# Learned estimates of DFT results for real and hypothetical materials

Calculations on CsUSe$_{2}$F (#11) with ML-r2SCAN+rVV10 yield a hole DOS mass m$_{dh}$ of 7 m0. With ML-r2SCAN+rVV10, we obtain for Cu$_{3}$TaS$_{4}$ (#215) a hole DOS mass m$_{dh}$ of 2.3 m0.